1. melt-quenched amorphous Si-P-B-O (cation ratio Si:P:B = 67:18:15): ML-r2SCAN+rVV10 (remark: a learned potential made the glass) elastic modulus 55 GPa
2. TiS2/ML WS2 junction: ML-r2SCAN+rVV10 ideal work of separation (unrelaxed) 0.3 J/m²